Surrogate-model predictions

Fm-3m LiI(100) on F-43m AlP(110) | ML-r2SCAN+rVV10 | interfacial work of separation: 0.4 J m-2